Al₀.₉Ta₀.₁O₁.₆ deposited on tungsten disulfide monolayer was studied in ML-r2SCAN with hybrid band edges (remark: a learned potential made the glass; this method failed a lab check), where its CBM of Al₀.₉Ta₀.₁O₁.₆ relative to WS₂ equals 1.83 eV.